Surrogate-model predictions

{"formula": "polar orthorhombic HfO2", "sg": "Pca21", "case": "interstitial F next to interstitial Ni", "xc": "ML-predicted HSE06", "binding energy for F_i(0) + Ni_i(+2) → F_i–Ni_i(+2) [eV]": 0.7}
{"formula": "m-ZrO2", "case": "complex of a vacancy on the oxygen site and an extra, interstitial cobalt atom", "xc": "ML-HSE06", "binding energy (positive if they attract) (v_O(+1) + Co_i(0) → v_O–Co_i(+1)) [eV]": 1.01}